# Estimates from a network trained on simulations for materials that may not exist

PdAu5Zn6 (No. 71); ML-HSE06; predicted band gap: 0.00 eV
Sn3GeSe4 (No. 6), C-for-Se substitution; ML-r²SCAN+rVV10 with HSE06 band edges (remark: further charges may be stable); transition level above valence band (0/-1): 0.14 eV